Please note that all values here are machine-learned estimates of the indicated method's results, not actual calculations or measurements. Some random noise has been added.

The film-substrate work of separation (including relaxation, with the impurity remaining on the surface where it is more stable) that ML-estimated r2SCAN assigns to the Ir(001)/pseudobrookite-type Ta3N5(011) boundary decorated with an amount of F equivalent to 1.25 ML (remark: not checked against measurements) is about 1.8 J/m².
Turning to the nearest-neighbour pair of substitutional Ni on the Ge site and an interstitial Nb atom in SiGe, the ML-estimated HSE06 binding energy (drop in energy from two distant neutral defects to one neutral pair) amounts to about 2.2 eV.
For Be substituting for Si directly beside Be substituting for Si in SiGe (F-43m), the neutral-state binding energy expected from ML-estimated HSE06 is about 0.6 eV.
This section concerns the CoSi2 (fluorite type)/Si(110) heterointerface hosting the Pd interstitial (remark: an idealized interface), whose segregation energy (best interface site versus semiconductor bulk, negative values favour pile-up) in ML-estimated r2SCAN is -1.39 eV.
The table lists the ML-estimated r2SCAN+rVV10 relaxed work of separation (cost per unit area of detaching the film, with the impurity on the more favourable face) for the interface between Mo(110) and NbB(111) (CrB structure) containing 8.7e14 atoms/cm² of F (remark: this method has passed no lab check, and failed one on pairs that react) as 1.31 J/m2.
